Compound & Space group & Functional & Predicted E_gap [eV] \\
\hline
Na3Sc8FeS12 & P-3m1, #164 & ML-r2SCAN+rVV10 & 0.00 \\
Cs2K3TlO4 & I4_1md, #109 & ML-DFT (r2SCAN) & 1.97 \\
Zr4ZnC3 & P6_3/mmc, #194 & ML-DFT (r2SCAN) & 0.00 \\
Sc5O6(PO4) & P1, #1 & ML-DFT (r2SCAN) & 4.74 \\
IrOCl & Pca2_1, #29 & ML-optB86b-vdW & 0.89 \\
BaPdCr2O5 & P4/mmm, #123 & ML-r2SCAN+U & 0.00 \\
Y2Cu5Zn12 & R-3m & ML-DFT (r2SCAN) & 0.00 \\
Mg6In2Sn & P42/mnm & ML-DFT (r2SCAN) & 0.00 \\